Estimated by a model fitted to DFT

## P21/c As2S3(010) on R-3m GeSb2Te4(0001)
estimated r²SCAN+rVV10 results
separation work: 0.25 J/m²

## NiGe(101)/SrF2(111)
estimated r²SCAN+rVV10 results
remark: this method failed a lab check: work of separation
separation work: 0.36 J/m²

## SnO2(101)/Si2N2O(100)
estimated r²SCAN+rVV10 results
separation work: 3.36 J/m²

## Os(0001) on a V2O5(001) substrate
estimated r²SCAN+rVV10 results
remark: this method failed a lab check: a work of adhesion's change between two substrates
ideal work of separation (W_sep): 1.09 J/m²

## Th(100)/HfSiS(001)
estimated r²SCAN+rVV10 results
separation work: 1.97 J/m²

## NiSi(011)/NdBO3(100)
estimated r²SCAN+rVV10 results
remark: this method failed a lab check: work of separation
separation work: 1.33 J/m²

## BeTe(100)/ZnSnP2(100)
estimated r²SCAN+rVV10 results
separation work: 1.28 J/m²

## P63/mmc Ho(0001) on C2/m Sc2Si2O7(110)
estimated r²SCAN+rVV10 results
remark: this method failed a lab check: work of separation
separation work: 1.51 J/m²

## Sr(001) on a HfSi(111) substrate
estimated r²SCAN+rVV10 results
remark: this method has passed no lab check, and failed one on pairs that react
ideal work of separation (W_sep): 1.52 J/m²

## ZnO(10-10)/K2PtS2(011)
estimated r²SCAN+rVV10 results
separation work: 0.73 J/m²

## I4/mcm Pt3Ge(112) on F-43m AlP(110)
estimated r²SCAN+rVV10 results
remark: this method failed a lab check: work of separation
separation work: 2.14 J/m²

## CoPt(101)/ScGe(111)
estimated r²SCAN+rVV10 results
separation work: 3.04 J/m²

## Fm-3m Ag(111) on I4/mmm CsAuCl3(112)
estimated r²SCAN+rVV10 results
remark: this method failed a lab check: work of separation
separation work: 0.8 J/m²

## In(001)/Ca3BiN(110)
estimated r²SCAN+rVV10 results
remark: this method failed a lab check: work of separation
separation work: 1.13 J/m²

## Sr3P4(010)/CaGe2O5(10-1)
estimated r²SCAN+rVV10 results
separation work: 1.31 J/m²

## Mo(100)/LaPt2(110)
estimated r²SCAN+rVV10 results
separation work: 3.61 J/m²

## P-6m2 WC(10-10) on Fm-3m NiSi2(110)
estimated r²SCAN+rVV10 results
separation work: 3.02 J/m²

## CaAg(010)/NaYS2(0001)
estimated r²SCAN+rVV10 results
remark: this method failed a lab check: work of separation
separation work: 0.6 J/m²

## Mo2N(101)/YCo5(11-21)
estimated r²SCAN+rVV10 results
separation work: 4.46 J/m²

## In(101) on a Li3PO4(010) substrate
estimated r²SCAN+rVV10 results
remark: this method failed a lab check: a work of adhesion's change between two substrates
ideal work of separation (W_sep): 0.35 J/m²

## Cr3Si(100)/Al(100)
estimated r²SCAN+rVV10 results
separation work: 3.54 J/m²

## YH2(111)/RhSi(111)
estimated r²SCAN+rVV10 results
separation work: 3.2 J/m²

## MgWO4(010)/Al4CO4(110)
estimated r²SCAN+rVV10 results
separation work: 1.54 J/m²

## TaO2(101)/ZnF2(110)
estimated r²SCAN+rVV10 results
remark: this method failed a lab check: work of separation
separation work: 1.63 J/m²

## HoRh(111)/TiSi(001)
estimated r²SCAN+rVV10 results
separation work: 3.37 J/m²

## Co2B(211)/Fe3Al(110)
estimated r²SCAN+rVV10 results
separation work: 4.47 J/m²

## Pd3Te2(021)/CdF2(111)
estimated r²SCAN+rVV10 results
remark: this method failed a lab check: work of separation
separation work: 0.59 J/m²

## Ga2AsP(112) [zincblende (110)]/Si(100)
estimated r²SCAN+rVV10 results
separation work: 1.7 J/m²

## Bi(01-15)/Bi2O2Te(103)
estimated r²SCAN+rVV10 results
remark: this method failed a lab check: work of separation
separation work: 0.53 J/m²

## I4mm BaSrTi2O6(110) [perovskite (100)] on F-43m GaP(110)
estimated r²SCAN+rVV10 results
separation work: 0.63 J/m²

## Ir3Si4(100)/PdCoO2(0001)
estimated r²SCAN+rVV10 results
separation work: 5.04 J/m²

## Pnma Cr3C2(001) on Pbcn CaNb2O6(100)
estimated r²SCAN+rVV10 results
remark: this method failed a lab check: work of separation
separation work: 0.87 J/m²